Machine-learning estimates, not calculations

CaCd2Sb2(0001) covered by MnIr(101) / surrogate r2SCAN+rVV10 (remark: this method failed a lab check: work of separation) / work per unit area to separate the interface into two free surfaces: 1.9 J/m²
Sc(0001)/δ-MoN-type MoN(10−10) stack / surrogate r2SCAN+rVV10 (remark: this method has passed no lab check, and failed one on pairs that react) / reversible work per unit area to separate the interface into two free surfaces: 3.83 J/m²
PtO2(010) covered by SrTiO3(110) / surrogate r2SCAN+rVV10 / work per unit area to separate the interface into two free surfaces: 2.08 J/m²
Fd-3m LuRh2(100) on Immm Nb3B4(001) / surrogate r2SCAN+rVV10 / work per unit area to separate the interface into two free surfaces: 4.72 J/m²
InGaO3(0001) covered by Te(10-10) / surrogate r2SCAN+rVV10 / work per unit area to separate the interface into two free surfaces: 0.32 J/m²
Pt(110) covered by Ti6Ge5(010) / surrogate r2SCAN+rVV10 / work per unit area to separate the interface into two free surfaces: 5.03 J/m²
HfRu(110) covered by ScPt(110) / surrogate r2SCAN+rVV10 / work per unit area to separate the interface into two free surfaces: 4.08 J/m²
P3121 GeO2(10-10) on Pmc21 InGaN2(010) [wurtzite (10-10)] / surrogate r2SCAN+rVV10 / work per unit area to separate the interface into two free surfaces: 2.62 J/m²
P6/mmm YB2(11-20) on Pm-3m PbTiO3(100) / surrogate r2SCAN+rVV10 (remark: this method failed a lab check: work of separation) / work per unit area to separate the interface into two free surfaces: 2.7 J/m²
Ge(110) covered by Al(100) / surrogate r2SCAN+rVV10 (remark: this method failed a lab check: work of separation) / work per unit area to separate the interface into two free surfaces: 1.83 J/m²
Ti4O5(101) covered by FeNi3(110) / surrogate r2SCAN+rVV10 / work per unit area to separate the interface into two free surfaces: 4.12 J/m²
Cmcm ZrSi2(001) on Fm-3m ScS(100) / surrogate r2SCAN+rVV10 / work per unit area to separate the interface into two free surfaces: 1.72 J/m²
As(0001) covered by TaS2(0001) / surrogate r2SCAN+rVV10 / work per unit area to separate the interface into two free surfaces: 0.39 J/m²
SrF2(111) covered by Sc2O2S(0001) / surrogate r2SCAN+rVV10 / work per unit area to separate the interface into two free surfaces: 0.5 J/m²
Co(0001)/TiAl-ended antiperovskite-type Ti3AlN(111) stack / surrogate r2SCAN+rVV10 (remark: this method has passed no lab check, and failed one on pairs that react) / reversible work per unit area to separate the interface into two free surfaces: 4.76 J/m²
ZnSnAs2(110) covered by Na(100) / surrogate r2SCAN+rVV10 (remark: this method failed a lab check: work of separation) / work per unit area to separate the interface into two free surfaces: 1.21 J/m²